Estimated by a model fitted to DFT

formula, theory, work of interfacial separation [J/m2]
rhombohedral CuAlO₂(01-12) on AuBr(001), ML-predicted r²SCAN+rVV10, 0.34
I41md NbP(101) on I4/m Ti4O5(100), ML-predicted r²SCAN+rVV10, 2.58